Surrogate-model predictions for known or invented materials (not simulated directly):

## scandium aluminum gallium fluoride (Sc2Al6GaF27) in P-1
ML-r2SCAN meta-GGA results
effective mass (holes): 18.6 m_0

## NiCr2O7 (nickel dichromate) in I41/a
ML-r2SCAN+U results
shear modulus of elasticity: 19.8 GPa

## Cr8Cd3CoTe2S20 in Pccm
ML-r2SCAN+rVV10 results
isotropic average of the lattice thermal conductivity tensor at 300 K without isotopic disorder (phonon Boltzmann equation, r2SCAN meta-GGA): 6.0 W/(m K)

## ScGe(111)/BiGaO3(100) stack, coincidence cell 2
ML-r2SCAN+rVV10 results
remark: this method failed a lab check
work of separation: 1.72 J/m2